{"formula": "Ag2HgO2", "sg": "Pbcn, no. 60", "xc": "ML-DFT-r2SCAN", "energy distance from the lowest conduction band to the next [eV]": 0.51}
{"formula": "Sr2Al2S5", "sg": "Pbca", "xc": "ML-DFT-r2SCAN", "stiffness coefficient c66 [GPa]": 26.3}